Estimates for ideal, clean interfaces

Compound & Method & Remark & Separation work [J m⁻²] \\
\hline
Al₃Sc (111) bonded to ZrO2-terminated BaZrO₃ (001) & estimated r2SCAN+rVV10 & this method failed a lab check: a work of adhesion's change between two substrates & 1.1 \\